The numbers that follow are not calculations or measurements: all are machine-learned estimates of what the specified method would give. Some random noise has been added.

ML-HSE06 hybrid DFT predicts the stepwise interstitial binding energy for an extra zinc atom between lattice sites bound to a vacant site bordered by three N in substitutional positions in α-germanium (remark: all defects neutral) to be 3.10 eV.
Note that the ML-r2SCAN meta-GGA relaxed work of separation (impurity left on the energetically preferred surface) for the Rh(111)/KBr(001) junction incorporating 0.21 ML of sulfur (remark: not checked against measurements) is about 0.1 J/m^2.
Result for the SSnV complex in germanium, ML-HSE06 hybrid DFT level, total complex binding energy (summed formation energies of the neutral constituents minus that of the neutral cluster): 2.77 eV.
The ML-r2SCAN meta-GGA value of the relaxed adhesion energy (work per area to split the interface, minimized over which surface keeps the impurity) for the Al(001)/Mo2C(110) boundary decorated with 0.94 ML of oxygen (remark: not checked against measurements) is 1.2 J/m^2.
The ML-r2SCAN meta-GGA prediction for the segregation energy per dopant atom of an interstitial hydrogen atom at the junction of ZrMo2 (relaxed from COD 1522745) and Si(100) (remark: an idealized interface) is about -1.3 eV.
According to ML-r2SCAN meta-GGA, the interfacial work of separation for the Al(001)/ReB2(10-10) interface with 7.7e14 atoms/cm² of carbon (remark: not checked against measurements) equals 2.6 J/m^2.
Within the ML-r2SCAN+rVV10 approximation, the work of separation (relaxed, with the impurity staying on whichever surface gives the lower energy) for the Au(001)/ReB2(10-10) boundary decorated with carbon at 1 monolayer coverage (remark: this method has passed no lab check, and failed one on pairs that react) takes the value 1.3 J/m^2.
Within the ML-r2SCAN meta-GGA approximation, the minimum segregation energy (interface minus semiconductor interior, at the most favourable site) for indium at a site normally held by Si at the junction of V2B3 and Si(100) (remark: an idealized interface) takes the value about -1.43 eV.
Using ML-r2SCAN meta-GGA, we find that the relaxed work of separation for the In(101)/Ni2Si(210) boundary decorated with chlorine at a dose of 4.8e14 cm^-2 (remark: not checked against measurements) is 1.2 J/m^2.
The ML-HSE06 hybrid DFT value of the binding energy (positive if they attract) (between neutral defects) for Sc_i-Cd_Ga in CuAu-type InGaAs2 (an ordered alloy) is about 1.3 eV.
Estimated complex binding energy for neutral pair from neutral constituents (positive = bound) for a tellurium–palladium defect pair (Te_O–Pd_i) in HfO2 (No. 29) (ML-HSE06 hybrid DFT): 1.3 eV.
The interfacial segregation energy (energy at the preferred interface site, taking the semiconductor interior as zero) for the aluminum interstitial at the interface between Pd2Ge and Si(111) (remark: an idealized interface), according to ML-r2SCAN meta-GGA, is about -3.1 eV.
